| compound | space group | case | method | result |
|---|---|---|---|---|
| KTa5O13 | Fmmm | (117) surface plane | ML-DFT (r2SCAN) | VBM depth below vacuum 6.82 eV |
| film of P31c Si3N4(10-10) on Pbca HfO2(011) | - | - | ML-r2SCAN+rVV10 with HSE06 band edges | valence band step from HfO2 to Si3N4 1.93 eV |